Estimated by a model fitted to DFT

crystal	method	remark	result
Pm-3m AuZn (111) grown on R-3m CaCN2 (01-12)	ML-r2SCAN+rVV10	this method failed a lab check: work of separation	work of separation per unit area 0.89 J/m^2
Sn-terminated SrSnO3 (010)/Cu3Au (111) interface	ML-r2SCAN+rVV10	this method failed a lab check: a work of adhesion's change between two substrates	interface separation energy 1.46 J/m^2